A fitted model's guesses for materials that may not exist (not first-principles results)

Task: estimate the ML-r2SCAN result for Zn3Cd2Ge5P10 (P21/c).
Answer: bulk modulus 78 GPa

Q: What does ML-r2SCAN give for Sc3Co2P4Rh2 (P1, triclinic)?
A: The bulk modulus is 159 GPa.